Machine-learning estimates, not calculations

compound & space group & system & functional & remark & result \\
\hline
2H-tungsten diselenide & P6$_3$/mmc & Mg–F complex (Mg$_\text{W}$–F$_\text{i}$) & ML-estimated hybrid DFT (HSE06) & - & E$_b$ (neutral defects, isolated defects minus complex) 0.93 eV \\
ordered Hf$_{0.5}$Zr$_{0.5}$O$_2$ & Pc & Ge–Sc complex (Ge$_\text{Hf}$–Sc$_\text{Hf}$), an ordered alloy & estimated hybrid DFT (HSE06) & shallow levels aren't counted & E(0/+) - E$_{VBM}$ 0.61 eV \\
h-boron nitride & P6$_3$/mmc & B–Na complex (B$_\text{N}$–Na$_\text{i}$) & ML-hybrid DFT (HSE06) & shallow levels aren't counted & E(0/+) - E$_{VBM}$ 1.98 eV \\
ordered zinc-blende Si$_{0.5}$Ge$_{0.5}$ & - & Ni$_\text{i}$ migration, q=0 & surrogate DFT (r2SCAN) & - & migration barrier 0.5 eV \\
alpha-stannous oxide & - & Ag–vacancy complex (Ag$_\text{Sn}$–V$_\text{O}$) & ML-estimated hybrid DFT (HSE06) & - & E$_b$ ((Ag$_\text{Sn}$-V$_\text{O}$)$^{+}$ from Ag$_\text{Sn}^{-}$ + V$_\text{O}^{2+}$, isolated defects minus complex) 0.77 eV \\
ZB gallium(III) arsenide & - & As–Ni complex (As$_\text{Ga}$–Ni$_\text{i}$) & estimated hybrid DFT (HSE06) & shallow levels aren't counted & E(0/+) - E$_{VBM}$ 0.6 eV \\
wurtzite gallium(III) nitride & - & Si–F complex (Si$_\text{N}$–F$_\text{i}$) & ML-estimated hybrid DFT (HSE06) & - & E$_b$ ((Si$_\text{N}$-F$_\text{i}$)$^{6+}$ from Si$_\text{N}^{5+}$ + F$_\text{i}^{+}$, isolated defects minus complex) 3.41 eV \\
α-quartz silicon dioxide & - & H$_\text{i}$ migration, q=+1 & ML-DFT (r2SCAN) & - & migration barrier 0.46 eV \\
CuAu-type In$_{0.5}$Ga$_{0.5}$As & - & Nb–Ni complex (Nb$_\text{In}$–Ni$_\text{i}$), an ordered alloy & estimated hybrid DFT (HSE06) & - & E$_b$ ((Nb$_\text{In}$-Ni$_\text{i}$)$^{0}$ from Nb$_\text{In}^{0}$ + Ni$_\text{i}^{0}$, isolated defects minus complex) 0.27 eV \\
polar orthorhombic hafnia & - & Si$_\text{i}$ migration, q=+2 & surrogate hybrid DFT (HSE06) & - & migration barrier 1.89 eV \\
zircon-type hafnium orthosilicate & - & Mo–N complex (Mo$_\text{Si}$–N$_\text{O}$) & ML-predicted hybrid DFT (HSE06) & - & E$_b$ ((Mo$_\text{Si}$-N$_\text{O}$)$^{3+}$ from Mo$_\text{Si}^{2+}$ + N$_\text{O}^{+}$, isolated defects minus complex) -0.25 eV \\
TaN & P-6m2 & F migration by the vacancy mechanism, WC-type, on Ta's site, paired with a vacancy of Ta & estimated DFT (r2SCAN) & - & migration barrier 3.92 eV \\
wurtzite beryllia & - & Ge–Li complex (Ge$_\text{Be}$–Li$_\text{Be}$) & ML-estimated hybrid DFT (HSE06) & - & E$_b$ (E$_F$ at midgap, isolated defects minus complex) 1.32 eV \\
α-aluminum oxide & - & Hf–Ni complex (Hf$_\text{Al}$–Ni$_\text{i}$) & surrogate hybrid DFT (HSE06) & shallow levels aren't counted & E(+/2+) - E$_{VBM}$ 3.55 eV \\
bixbyite indium(III) oxide & Ia$\bar{3}$ & Sn–Te complex (Sn$_\text{In}$–Te$_\text{O}$) & ML-estimated hybrid DFT (HSE06) & - & E$_b$ ((Sn$_\text{In}$-Te$_\text{O}$)$^{+}$ from Sn$_\text{In}^{+}$ + Te$_\text{O}^{0}$, isolated defects minus complex) 0.07 eV \\
cubic yttria & Ia$\bar{3}$ & defect pair of a Be atom occupying an Y lattice site and interstitial vanadium & ML-predicted hybrid DFT (HSE06) & shallow levels aren't counted & E(2-/-) - E$_{VBM}$ 5.31 eV \\